Surrogate-model predictions

crystal	system	functional	migration energy [eV]
SiC	+3 state of the interstitial Cl atom, 3C	surrogate r2SCAN	2.63